Q: What does ML-r2SCAN give for hafnium disilicide in contact with β-Ga2O3(100)?
A: The interfacial energy is -2.05 J/m^2.

Q: What does ML-r2SCAN give for palladium monosilicide in contact with 4H-SiC(000-1)?
A: The interfacial energy is 1.63 J/m^2.

Q: What does ML-r2SCAN give for trinickel boride in contact with indium phosphide (110)?
A: The interfacial energy is 0.78 J/m^2.

Task: estimate the ML-r2SCAN result for YIr in contact with InGaP2(110).
Answer: interfacial energy -0.47 J/m^2

Task: estimate the ML-r2SCAN result for LaZn5 in contact with indium phosphide (110).
Answer: interfacial energy 0.08 J/m^2

Q: What does ML-r2SCAN give for palladium monosilicide in contact with β-Ga2O3(-201)?
A: The interfacial energy is -0.31 J/m^2.

Task: estimate the ML-r2SCAN result for HfNi2Ga in contact with O-terminated diamond(100).
Answer: interfacial energy -3.77 J/m^2

Task: estimate the ML-r2SCAN result for CuGa2 in contact with silicon(100).
Answer: interfacial energy 0.85 J/m^2

Task: estimate the ML-r2SCAN result for Fe5Si3 in contact with germanium(100).
Answer: interfacial energy 1.85 J/m^2

Q: What does ML-r2SCAN give for rhodium germanide in contact with AlGaAs2(110)?
A: The interfacial energy is 0.88 J/m^2.

Task: estimate the ML-r2SCAN result for iron tetraboride in contact with gallium phosphide (100).
Answer: interfacial energy 1.71 J/m^2

Q: What does ML-r2SCAN give for osmium diboride in contact with gallium nitride (000-1)?
A: The interfacial energy is 2.10 J/m^2.